Output of a DFT surrogate for known or invented materials (not simulated directly):

magnesium nickel boride (Mg3Ni2B) in No. 227 was studied in ML-r2SCAN, where its vibrational free energy (298 K) equals 17 meV/atom.

SrSbO2F in No. 11 was studied in ML-r2SCAN, where its vibrational free energy (298 K) equals 8 meV/atom.

CdZnSSe in R-3m was studied in ML-r²SCAN+rVV10, where its vibrational free energy (298 K) equals -32 meV/atom.

sodium phosphide (Na2P3) in No. 69 was studied in ML-r²SCAN+rVV10, where its vibrational free energy (298 K) equals -10 meV/atom.

Within ML-r²SCAN+U, Na2Zn3(PO4)2(OH)2 in No. 28 is found to have a vibrational free energy (298 K) of 75 meV/atom.

Al2Ga3Ag6BTe12 in No. 82 was studied in ML-r²SCAN+rVV10, where its vibrational free energy (298 K) equals -49 meV/atom.

rubidium platinum iridium selenide (RbPt2IrSe6) in No. 162 was studied in ML-r²SCAN+rVV10, where its vibrational free energy (298 K) equals -32 meV/atom.

CaCr4GeS8 in No. 160 was studied in ML-r²SCAN+rVV10, where its vibrational free energy (298 K) equals 5 meV/atom.

Within ML-r²SCAN+rVV10, rubidium fluoride (RbF) in No. 57 is found to have a vibrational free energy (298 K) of -41 meV/atom.

Within ML-r2SCAN, aluminum niobium oxide (AlNb2O6) in No. 12 is found to have a vibrational free energy (298 K) of 54 meV/atom.

Within ML-r²SCAN+rVV10, calcium yttrium sulfide (CaY5S3) in No. 225 is found to have a vibrational free energy (298 K) of -19 meV/atom.

HgZnBe2(BO3)2F2 in No. 2 was studied in ML-r2SCAN, where its vibrational free energy (298 K) equals 73 meV/atom.